Surrogate-model predictions

At the ML-HSE06 level, the Si monovacancy immediately neighbouring the Al-on-Si substitution in Si-I shows a pair binding energy for a Fermi level at the conduction band's bottom of 0.67 eV.
At the surrogate HSE06 level, the first-neighbour pair formed by a single Ca atom replacing Zn and a vacant Zn site in wurtzite ZnO (remark: shallow levels aren't counted) shows a location of ε(-1/-2) above the valence band edge of 1.2 eV.